| Compound | Symmetry | Case | Functional | Remark | Result |
|---|---|---|---|---|---|
| InS (indium monosulfide) | Pnnm, no. 58 | evaluated at temperature T = 300 K | ML-r²SCAN+rVV10 | - | percentage contribution of four-phonon processes to the scattering of heat-carrying phonons 7 |
| Ga4Sr9Ba3Sb12 | Pm, no. 6 | - | ML-r²SCAN+rVV10 | - | spacing of the two lowest CBs 0.1 eV |
| Os3ReV12 | Fm-3, no. 202 | - | ML-r²SCAN | - | L* value 83 |
| V4Mn3Nb | Pmmm | - | ML-r²SCAN | - | worst-axis resistivity scaling figure of merit ρ0 × λ 16 ×10⁻¹⁶ Ω m² |
| Cr2Ba3Rb2As2O12 | Imm2, no. 44 | - | ML-r²SCAN | - | cohesive energy with SOC 4.9 eV/atom |
| Co15Mn2Tb2 | R-3m, no. 166 | - | ML-r²SCAN | 4f moments left out | saturation magnetic polarisation Js 1.57 T |
| Zn3NiSr2 | R-3m, no. 166 | - | ML-r²SCAN | - | universal anisotropic index 0.5 |
| SnGaY6Sr2N3 | Fmmm, no. 69 | - | ML-r²SCAN | - | imaginary part of the interband dielectric function at 0.75 eV 20 |
| glassy SiGaGeOx (Si:Ga:Ge = 61:36:3) | - | - | ML-r²SCAN with HSE06's shift | a learned potential made the glass; this method failed a lab check | n at 633 nm 1.57 |
| SnMgSb | Cm, no. 8 | - | ML-r²SCAN+rVV10 | - | reflectance at 633 nm 40 % |
| Pt4Zn3MgS8 | C2, no. 5 | - | ML-r²SCAN | - | speed of sound (longitudinal) 4.3 km s⁻¹ |
| Y2Zn5Sr5 | C2/m, no. 12 | - | ML-r²SCAN | - | energy width ΔE of the hyperbolic window 0.00 eV |
| CdSrO2 | Cmcm, no. 63 | - | ML-r²SCAN | - | electron effective mass me* along the c direction 0.28 m₀ |
| Ga2Cd3S6 | Fdd2, no. 43 | - | ML-r²SCAN | - | 13 component of the elastic stiffness tensor in Voigt notation 28 GPa |
| Y3As2S | Immm, no. 71 | - | ML-r²SCAN+rVV10 | - | average interband contribution to Im(ε) in the 800–2500 nm range 1 |
| Pb2Bi3Na2 | P-42c, no. 112 | - | ML-r²SCAN | - | ρ_calc 7.6 g cm⁻³ |